Neural-network predictions for known or invented materials (not simulated directly).

With ML-r²SCAN with hybrid band edges, we obtain for the a-Ti0.5Y0.5O1.07N0.46–Ga2AsP interface (remark: a learned potential made the glass; this method failed a lab check) a conduction band offset (CBO, Ti0.5Y0.5O1.07N0.46 relative to Ga2AsP) of 0.6 eV.
With ML-r²SCAN with hybrid band edges, we obtain for amorphous Ba0.9Al0.1O1.05 on monolayer MoTe2 (remark: a learned potential made the glass; this method failed a lab check) a conduction band offset (CBO, Ba0.9Al0.1O1.05 relative to MoTe2) of 2.4 eV.
With ML-r²SCAN with hybrid band edges, we obtain for the a-AlTaO4–GaP interface (remark: a learned potential made the glass; this method failed a lab check) a conduction band offset (CBO, AlTaO4 relative to GaP) of 1.2 eV.
With ML-r²SCAN with hybrid band edges, we obtain for amorphous Al0.6Zr0.4O1.03N0.44 on 4H-SiC (remark: a learned potential made the glass; this method failed a lab check) a conduction band offset (CBO, Al0.6Zr0.4O1.03N0.44 relative to 4H-SiC) of 0.3 eV.
With ML-r²SCAN with hybrid band edges, we obtain for the a-Ga0.7Ta0.3O1.8–GaN interface (remark: a learned potential made the glass; this method failed a lab check) a conduction band offset (CBO, Ga0.7Ta0.3O1.8 relative to GaN) of 1.3 eV.
With ML-r²SCAN with hybrid band edges, we obtain for the a-Ta0.7Ca0.3O1.25N0.53–GaN interface (remark: a learned potential made the glass; this method failed a lab check) a conduction band offset (CBO, Ta0.7Ca0.3O1.25N0.53 relative to GaN) of 1.0 eV.
With ML-r²SCAN with hybrid band edges, we obtain for the a-La0.7P0.3O1.8–GaN interface (remark: a learned potential made the glass; this method failed a lab check) a conduction band offset (CBO, La0.7P0.3O1.8 relative to GaN) of 2.7 eV.
With ML-r²SCAN with hybrid band edges, we obtain for the a-La0.8Er0.2O1.5–Ga2AsSb interface (remark: a learned potential made the glass; this method failed a lab check; 4f levels left out) a conduction band offset (CBO, La0.8Er0.2O1.5 relative to Ga2AsSb) of 2.4 eV.
With ML-r²SCAN with hybrid band edges, we obtain for amorphous Ba0.6Zr0.4O1.02N0.25 on GaN (remark: a learned potential made the glass; this method failed a lab check) a conduction band offset (CBO, Ba0.6Zr0.4O1.02N0.25 relative to GaN) of 1.1 eV.
With ML-r²SCAN with hybrid band edges, we obtain for amorphous GaYO3 on monolayer MoTe2 (remark: a learned potential made the glass; this method failed a lab check) a conduction band offset (CBO, GaYO3 relative to MoTe2) of 1.5 eV.
Calculations on the a-Zn0.6Hf0.4O1.4–GaN interface with ML-r²SCAN with hybrid band edges (remark: a learned potential made the glass; this method failed a lab check) yield a conduction band offset (CBO, Zn0.6Hf0.4O1.4 relative to GaN) of 0.7 eV.
Calculations on amorphous Er0.7Be0.3O1.35 on 4H-SiC with ML-r²SCAN with hybrid band edges (remark: a learned potential made the glass; this method failed a lab check; 4f levels left out) yield a conduction band offset (CBO, Er0.7Be0.3O1.35 relative to 4H-SiC) of 0.4 eV.
Calculations on the a-Ge0.9Ti0.1O2–GaN interface with ML-r²SCAN with hybrid band edges (remark: a learned potential made the glass; this method failed a lab check) yield a conduction band offset (CBO, Ge0.9Ti0.1O2 relative to GaN) of 1.1 eV.
Calculations on the a-Ti0.6Mg0.4O1.6–WS2 monolayer interface with ML-r²SCAN with hybrid band edges (remark: a learned potential made the glass; this method failed a lab check) yield a conduction band offset (CBO, Ti0.6Mg0.4O1.6 relative to WS2) of 1.1 eV.
Calculations on the a-Ta0.7Sn0.3O2.05–4H-SiC interface with ML-r²SCAN with hybrid band edges (remark: a learned potential made the glass; this method failed a lab check) yield a conduction band offset (CBO, Ta0.7Sn0.3O2.05 relative to 4H-SiC) of 0.1 eV.
With ML-r²SCAN with hybrid band edges, we obtain for the a-Si0.6Lu0.4O1.8–MoSe2 monolayer interface (remark: a learned potential made the glass; this method failed a lab check) a conduction band offset (CBO, Si0.6Lu0.4O1.8 relative to MoSe2) of 2.3 eV.
Calculations on the a-Dy0.6Al0.4O1.5–4H-SiC interface with ML-r²SCAN with hybrid band edges (remark: a learned potential made the glass; this method failed a lab check; 4f levels left out) yield a conduction band offset (CBO, Dy0.6Al0.4O1.5 relative to 4H-SiC) of 0.5 eV.
With ML-r²SCAN with hybrid band edges, we obtain for the a-Sc0.8P0.2O1.7–GaN interface (remark: a learned potential made the glass; this method failed a lab check) a conduction band offset (CBO, Sc0.8P0.2O1.7 relative to GaN) of 2.5 eV.
With ML-r²SCAN with hybrid band edges, we obtain for the a-Hf2Y2O7–Ge7Sn interface (remark: a learned potential made the glass; this method failed a lab check) a conduction band offset (CBO, Hf2Y2O7 relative to Ge7Sn) of 3.1 eV.
Calculations on amorphous Ti0.8Si0.2S1.71N0.19 on GaN with ML-r²SCAN with hybrid band edges (remark: a learned potential made the glass; this method failed a lab check) yield a conduction band offset (CBO, Ti0.8Si0.2S1.71N0.19 relative to GaN) of 0.7 eV.
Calculations on the a-Sc0.8Lu0.2O1.5–MoSe2 monolayer interface with ML-r²SCAN with hybrid band edges (remark: a learned potential made the glass; this method failed a lab check) yield a conduction band offset (CBO, Sc0.8Lu0.2O1.5 relative to MoSe2) of 2.5 eV.
Calculations on the a-Al0.9La0.1O1.5–GaN interface with ML-r²SCAN with hybrid band edges (remark: a learned potential made the glass; this method failed a lab check) yield a conduction band offset (CBO, Al0.9La0.1O1.5 relative to GaN) of 2.6 eV.
Calculations on the a-Sc0.5Ti0.5O1.27N0.32–GaN interface with ML-r²SCAN with hybrid band edges (remark: a learned potential made the glass; this method failed a lab check) yield a conduction band offset (CBO, Sc0.5Ti0.5O1.27N0.32 relative to GaN) of 0.6 eV.
With ML-r²SCAN with hybrid band edges, we obtain for the a-GaLaO3–Ge interface (remark: a learned potential made the glass; this method failed a lab check) a conduction band offset (CBO, GaLaO3 relative to Ge) of 2.1 eV.
Calculations on the a-Nb2O5–InAlAs2 interface with ML-r²SCAN with hybrid band edges (remark: a learned potential made the glass; this method failed a lab check) yield a conduction band offset (CBO, Nb2O5 relative to InAlAs2) of 0.3 eV.
Calculations on amorphous Ga0.8Nd0.2O1.5 on 4H-SiC with ML-r²SCAN with hybrid band edges (remark: a learned potential made the glass; this method failed a lab check; 4f levels left out) yield a conduction band offset (CBO, Ga0.8Nd0.2O1.5 relative to 4H-SiC) of -0.6 eV.
Calculations on the a-Si0.6Sr0.4O0.97N0.42–GaAs interface with ML-r²SCAN with hybrid band edges (remark: a learned potential made the glass; this method failed a lab check) yield a conduction band offset (CBO, Si0.6Sr0.4O0.97N0.42 relative to GaAs) of 2.3 eV.
Calculations on the a-ZrO1.71P0.19–WSe2 monolayer interface with ML-r²SCAN with hybrid band edges (remark: a learned potential made the glass; this method failed a lab check) yield a conduction band offset (CBO, Zr1O1.71P0.19 relative to WSe2) of 1.2 eV.
With ML-r²SCAN with hybrid band edges, we obtain for the a-Mg0.6Ti0.4O1.4–4H-SiC interface (remark: a learned potential made the glass; this method failed a lab check) a conduction band offset (CBO, Mg0.6Ti0.4O1.4 relative to 4H-SiC) of 0.0 eV.
Calculations on the a-Al0.6Nd0.4O1.09N0.27–Ge7Sn interface with ML-r²SCAN with hybrid band edges (remark: a learned potential made the glass; this method failed a lab check; 4f levels left out) yield a conduction band offset (CBO, Al0.6Nd0.4O1.09N0.27 relative to Ge7Sn) of 2.8 eV.
With ML-r²SCAN with hybrid band edges, we obtain for amorphous Si0.9Ca0.1O1.9 on 4H-SiC (remark: a learned potential made the glass; this method failed a lab check) a conduction band offset (CBO, Si0.9Ca0.1O1.9 relative to 4H-SiC) of 2.8 eV.
With ML-r²SCAN with hybrid band edges, we obtain for the a-Nd2Ti2O7–GaN interface (remark: a learned potential made the glass; this method failed a lab check; 4f levels left out) a conduction band offset (CBO, Nd2Ti2O7 relative to GaN) of 1.2 eV.